Surrogate-model predictions

With ML-predicted HSE06, we obtain for the Ca_Ge-Cl_i pair in quartz-type GeO2 (remark: shallow levels aren't counted) a position of the +2/+1 level above the VBM of 0.42 eV. With ML-predicted r2SCAN, we obtain for antimony migration by the interstitial mechanism in ZrO2 [P42/nmc] (tetragonal, charge +5) a hopping barrier for long-range diffusion of 2.85 eV.